Surrogate-model predictions

## Fm-3m Cu(100) on Pm-3m LaCd(110)
ML-r2SCAN+rVV10 results
work of separation: 2.42 J/m²

## film of hexagonal Ru(10-10) on orthorhombic Ni3B(010)
ML-r2SCAN+rVV10 results
work of separation: 5.85 J/m²

## film of rhombohedral Zr3O(10-11) on cubic RuAl(100)
ML-r2SCAN+rVV10 results
work of separation: 5.48 J/m²

## La(001) on VSi2(0001) (C40 structure)
ML-r2SCAN+rVV10 results
remark: this method has passed no lab check, and failed one on pairs that react
work of separation: 2.59 J/m²

## Sc(0001) on Nb2O5(100) (B-type pentoxide structure)
ML-r2SCAN+rVV10 results
remark: this method failed a lab check: a work of adhesion's change between two substrates
work of separation: 5.75 J/m²

## film of tetragonal CoPt(101) on rhombohedral Sr2NI(10-14)
ML-r2SCAN+rVV10 results
remark: this method failed a lab check: work of separation
work of separation: 1.09 J/m²

## film of NaCl-type NdS(100) on rhombohedral PdCoO2(01-15)
ML-r2SCAN+rVV10 results
work of separation: 2.81 J/m²

## Fm-3m Rb2SnCl6(111) on R3m InSe(0001)
ML-r2SCAN+rVV10 results
work of separation: 0.23 J/m²

## film of cubic TiW(110) [bcc (110)] on orthorhombic Pd3B(001)
ML-r2SCAN+rVV10 results
work of separation: 4.42 J/m²

## film of tetragonal AlInP2(100) [zincblende (110)] on orthorhombic Sr2In2O5(100)
ML-r2SCAN+rVV10 results
work of separation: 2.86 J/m²

## film of hexagonal NiSb(0001) on trigonal Ti2O(01-11)
ML-r2SCAN+rVV10 results
work of separation: 3.14 J/m²

## Ru(0001) on Si-ended Mo3Si(110) (A15 structure)
ML-r2SCAN+rVV10 results
remark: this method has passed no lab check, and failed one on pairs that react
work of separation: 4.56 J/m²

## film of tetragonal CdAs2(100) on InSe(0001) (P63/mmc)
ML-r2SCAN+rVV10 results
work of separation: 0.37 J/m²

## Fm-3m YSb(100) on I-43d Cu15Si4(100)
ML-r2SCAN+rVV10 results
work of separation: 1.62 J/m²

## film of tetragonal TiAl(110) on orthorhombic In4Se3(100)
ML-r2SCAN+rVV10 results
remark: this method failed a lab check: work of separation
work of separation: 1.75 J/m²

## Fm-3m Th(111) on R-3 MgPSe3(0001)
ML-r2SCAN+rVV10 results
remark: this method failed a lab check: work of separation
work of separation: 2.24 J/m²

## film of hexagonal Mg(0001) on kagome CoSn(20-21)
ML-r2SCAN+rVV10 results
work of separation: 1.79 J/m²

## film of rhombohedral LiPb(11-20) on X1-La2SiO5(100)
ML-r2SCAN+rVV10 results
remark: this method failed a lab check: work of separation
work of separation: 0.9 J/m²

## film of cementite-type Cr3C(011) on hexagonal NiSb(10-10)
ML-r2SCAN+rVV10 results
work of separation: 3.05 J/m²

## film of body-centered tetragonal In(101) on orthorhombic Ca3GeO(110)
ML-r2SCAN+rVV10 results
remark: this method failed a lab check: work of separation
work of separation: 1.39 J/m²

## film of orthorhombic CaSO4(100) on 4H-CdBr2(0001) [4H polytype]
ML-r2SCAN+rVV10 results
work of separation: 0.18 J/m²

## film of tetragonal Cu2ZnGeSe4(001) on stannite Ag2ZnSnS4(001)
ML-r2SCAN+rVV10 results
work of separation: 1.13 J/m²

## P63/mmc Os(10-10) on Pmc21 InGaN2(010) [wurtzite (10-10)]
ML-r2SCAN+rVV10 results
remark: this method failed a lab check: work of separation
work of separation: 2.72 J/m²

## La(111) bonded to ZnO(11−20)
ML-r2SCAN+rVV10 results
remark: this method failed a lab check: a work of adhesion's change between two substrates
work of separation: 2.28 J/m²